Surrogate-model predictions

When diffusing N interstitials carrying total charge -1 in LaAlO3 (rhombohedral) is calculated with ML-r2SCAN, the kinetic barrier to long-range diffusion is 1.32 eV.
We ran surrogate HSE06 on the C_N substitutional defect and K at a site normally held by Al on neighbouring sites in wurtzite AlN (remark: shallow levels aren't counted) and found that its location of ε(+2/+1) above the valence band edge is 1.68 eV.
When Be on the Hf sublattice and In occupying one Hf site on neighbouring sites in monoclinic HfO2 (space group P21/c) is calculated with surrogate HSE06, the binding energy with pair and constituents neutral is 1.25 eV.
We ran ML-predicted HSE06 on In on Ga's site next to a vacancy of Ga in wurtzite GaN (space group P63mc) and found that its complex binding energy for total charge -1 is 0.14 eV.
We ran surrogate HSE06 on N at a site normally held by O directly beside the Sn_Ga substitutional defect in β-Ga2O3 (remark: shallow levels aren't counted) and found that its +5/+2 thermodynamic level (from VBM) is 0.55 eV.
We ran estimated HSE06 on P on the O sublattice with a single Y atom replacing La as its nearest neighbour in hexagonal La2O3 and found that its binding energy (positive if they attract) (P_O(+1) + Y_La(0) → P_O–Y_La(+1)) is 0.46 eV.
We ran surrogate HSE06 on a complex of calcium in place of one zirconium atom and manganese substituting for zirconium in monoclinic ZrO2 and found that its complex binding energy for total charge -2 is 0.28 eV.
We ran surrogate HSE06 on one S atom in place of a host O atom and P on the O sublattice on neighbouring sites in alpha-quartz SiO2 (remark: shallow levels aren't counted) and found that its transition level above valence band (0/-1) is 4.18 eV.
When the P_O substitutional defect directly beside substitutional Al on the In site in bixbyite In2O3 (space group Ia-3) is calculated with ML-HSE06 (remark: shallow levels aren't counted), the thermodynamic charge transition level (+1/-1) from the valence band is 2.36 eV.
When the As_Ga-Be_Ga pair in zinc-blende GaAs is calculated with ML-estimated HSE06, the binding energy (positive if they attract) (Fermi level at the valence band's top) is 0.52 eV.
When Sc on C's site next to interstitial H in 4H-SiC is calculated with surrogate HSE06 (remark: shallow levels aren't counted), the ε(+2/+1) − E_V is 0.7 eV.
We ran ML-estimated HSE06 on C on In's site next to interstitial H in zinc-blende InP (space group F-43m) (remark: shallow levels aren't counted) and found that its E(+2/0) − E_VBM is 0.72 eV.
When the nearest-neighbour configuration of the In-on-Y substitution and Fe at an interstitial site in cubic Y2O3 is calculated with ML-HSE06, the reaction energy gain for In_Y(-1) + Fe_i(0) → In_Y–Fe_i(-1) is 0.49 eV.
We ran ML-estimated HSE06 on Al on O's site next to interstitial H in α-Al2O3 and found that its energy released by the reaction Al_O(-1) + H_i(+1) → Al_O–H_i(0) is 2.47 eV.
We ran ML-r2SCAN on Ru atom at an interstitial site, q = 0 in bulk hexagonal BN and found that its hopping barrier for long-range diffusion is 0.35 eV.
When interstitial Br diffusion in CaF2 (space group Fm-3m) (fluorite-type, charge -1) is calculated with surrogate HSE06, the activation energy for migration is 0.86 eV.
When a nearest-neighbor pair of Fe on the Ga site and B in place of one Zn atom in crystalline InGaZnO4, with Ga and Zn ordered in rows is calculated with surrogate HSE06, the binding energy (positive if they attract) (Fermi level at mid-gap) is 0.11 eV.
We ran surrogate HSE06 on a single Sn atom replacing Zn paired with the Li_Zn substitutional defect at nearest-neighbour distance in zinc-blende ZnSe and found that its E_B (neutral) is 1.99 eV.
When a nearest-neighbor pair of a manganese interstitial and interstitial carbon in diamond cubic Si (space group Fd-3m) is calculated with ML-HSE06 (remark: shallow levels aren't counted), the transition level for 0/-1 relative to the VBM is 1.04 eV.
We ran ML-predicted HSE06 on P on Ge's site next to interstitial Fe in α-quartz GeO2 (space group P3121) and found that its complex binding energy for total charge -1 is 1.01 eV.
We ran estimated HSE06 on As on C moving with a neighbouring V_C, q = +2 in C (diamond-cubic) and found that its migration barrier is 9.12 eV.
We ran ML-predicted HSE06 on a vacant Si site beside Y substituting for Si in HfSiO4 (space group I41/amd) (remark: shallow levels aren't counted) and found that its transition level below conduction band (+1/0) is 6.15 eV.
We ran ML-predicted HSE06 on Br occupying one O site adjacent to interstitial F in rutile SnO2 (remark: shallow levels aren't counted) and found that its location of ε(+3/+2) above the valence band edge is 0.1 eV.
When Ru on interstitial sites carrying total charge +4 in wurtzite BeO is calculated with estimated r2SCAN, the kinetic barrier to long-range diffusion is 2.85 eV.